# Predictions of a model fitted to DFT for real and hypothetical materials (not first-principles results)

At the ML-r²SCAN level, amorphous B77La23 oxide (remark: a learned potential made the glass) shows a static dielectric constant ε0 of 8.7.